Within ML-r²SCAN+rVV10, CaCu5-type YCo5(11-21) deposited on tetragonal BaSrTi2O6(110) [perovskite (100)] (remark: this method failed a lab check) is found to have a work of separation per unit area of 2.53 J m⁻².

rhombohedral RbHoS2(10-14) deposited on tetragonal BaHfN2(001) was studied in ML-r²SCAN+rVV10 (remark: this method failed a lab check), where its work of separation per unit area equals 0.90 J m⁻².

Within ML-r²SCAN+rVV10, cubic Mo3Si(111) deposited on rutile CoF2(100) (remark: this method failed a lab check) is found to have a work of separation per unit area of 1.74 J m⁻².

cubic Li2S(110) deposited on hexagonal WSe2(0001) was studied in ML-r²SCAN+rVV10 (remark: this method failed a lab check), where its work of separation per unit area equals 0.27 J m⁻².

Within ML-r²SCAN+rVV10, cubic LiCl(100) deposited on α-Li3N(10-10) (remark: this method failed a lab check) is found to have a work of separation per unit area of 0.47 J m⁻².

Within ML-r²SCAN+rVV10, monoclinic TiO(20-1) deposited on perovskite Ti3AlC(100) (remark: this method failed a lab check) is found to have a work of separation per unit area of 3.47 J m⁻².

Within ML-r²SCAN+rVV10, Ibam Ba2ZnSb2(010) on Pm-3n W(110) (remark: this method failed a lab check) is found to have a work of separation per unit area of 1.94 J m⁻².

Fd-3m Ge(111) on I4/mcm CoSn2(100) was studied in ML-r²SCAN+rVV10 (remark: this method failed a lab check), where its work of separation per unit area equals 1.54 J m⁻².